crystal	symmetry	method	figure of merit ρ0λ [×10⁻¹⁶ Ω m²]
Pd₂CuIn₄	R3̄m, #166	ML-DFT (r2SCAN)	10.3
Ba3Sc4S8	C2/m	ML-r2SCAN+rVV10	36.5
La₆RuGe₂	R3̄m, #166	ML-r2SCAN+rVV10	23.7
Ga₆Mo₂Rh₉W	P4/mmm, #123	ML-DFT (r2SCAN)	14.6
CaLa₃Co	Pm3̄m, #221	ML-DFT (r2SCAN)	16.7
Sr2Ce3Tl5GaCu	P4/mmm	ML-DFT (r2SCAN)	26.1
Sr₃Mg₆Sn₃PdPt₃	P1, #1	ML-DFT (r2SCAN)	23.7
Ba2LaGaGe2Pt15	Fm-3m	ML-DFT (r2SCAN)	23.9
Nb₆MoRu	Pm3̄, #200	ML-DFT (r2SCAN)	10.0
La₁₀ZrGa₈Pd	P2₁, #4	ML-DFT (r2SCAN)	47.3
CaMgAu₂	R3̄m, #166	ML-DFT (r2SCAN)	12.2
Ba₂Cu₅Al₁₂	R3̄m, #166	ML-DFT (r2SCAN)	20.3
HoCo₆Ge₆	P6/mmm, #191	ML-DFT (r2SCAN)	31.9
HfGa4	Fmmm	ML-DFT (r2SCAN)	12.7
TiMnCo	Imma, #74	ML-DFT (r2SCAN)	14.4
ZrNi₃As₄	Pm, #6	ML-DFT (r2SCAN)	18.1